Output of a DFT surrogate for known or invented materials (not calculations).

We ran ML-r2SCAN+rVV10 with HSE06 band edges on the 1L GeSe/ZrN(100) interface (remark: this method failed a lab check) and found that its n-type SBH is 0.3 eV.
When monolayer Bi2Te3 on Mo(110) is calculated with ML-r2SCAN+rVV10 with HSE06 band edges (remark: this method failed a lab check), the n-type SBH is -0.7 eV.
When the 1L MoSSe (Se side down)/MoSi$_{2}$(110) interface is calculated with ML-r2SCAN+rVV10 with HSE06 band edges (remark: this method failed a lab check), the n-type SBH is 0.7 eV.
We ran ML-r2SCAN+rVV10 with HSE06 band edges on the 1L Bi$_{2}$Te$_{3}$/ZrSiS interface (remark: this method failed a lab check) and found that its n-type SBH is -0.3 eV.
When monolayer HfS2 on Ru(10-10) is calculated with ML-r2SCAN+rVV10 with HSE06 band edges (remark: this method failed a lab check), the n-type SBH is 0.6 eV.
When the 1L HfSe$_{2}$/HfTe$_{2}$ interface is calculated with ML-r2SCAN+rVV10 with HSE06 band edges (remark: this method failed a lab check), the n-type SBH is 0.3 eV.
When the 1L ZrNCl/ZrSiSe interface is calculated with ML-r2SCAN+rVV10 with HSE06 band edges (remark: this method failed a lab check), the n-type SBH is 0.4 eV.
We ran ML-r2SCAN+rVV10 with HSE06 band edges on the 1L ZrS$_{3}$/Zn(0001) interface (remark: this method failed a lab check) and found that its n-type SBH is 0.1 eV.
We ran ML-r2SCAN+rVV10 with HSE06 band edges on monolayer h-BN on Ag(110) (remark: this method failed a lab check) and found that its n-type SBH is 2.3 eV.
When monolayer SnSe on TaC(100) is calculated with ML-r2SCAN+rVV10 with HSE06 band edges (remark: this method failed a lab check), the n-type SBH is 0.4 eV.
When monolayer GaS on TiN(110) is calculated with ML-r2SCAN+rVV10 with HSE06 band edges (remark: this method failed a lab check), the n-type SBH is 0.9 eV.
We ran ML-r2SCAN+rVV10 with HSE06 band edges on the 1L MoSi$_{2}$N$_{4}$/Ir(110) interface (remark: this method failed a lab check) and found that its n-type SBH is 0.3 eV.